Surrogate-model predictions

CuAu-type InGaAs2, nearest-neighbor pair of a Si_In substitution and La on the In site, an ordered alloy by surrogate HSE06 => binding energy for La_In(0) + Si_In(+1) → La_In–Si_In(+1) 0.12 eV